Estimated by a model fitted to DFT

film of cubic AlAs (110) on cubic Si (100)
functional: estimated r2SCAN+rVV10
work of separation (WoS): 1.86 J m-2

Os (0001)–PbWO$_4$ (101) (scheelite type) interface
functional: estimated r2SCAN+rVV10
remark: this method failed a lab check: a work of adhesion's change between two substrates
interfacial cleavage energy: 0.88 J m-2

film of cubic TaC (100) on orthorhombic Zr$_3$AlN (001)
functional: estimated r2SCAN+rVV10
work of separation (WoS): 2.97 J m-2

film of MAX-phase Ti$_2$GaN (0001) on cubic SrTiO$_3$ (110)
functional: estimated r2SCAN+rVV10
remark: this method failed a lab check: work of separation
work of separation (WoS): 2.85 J m-2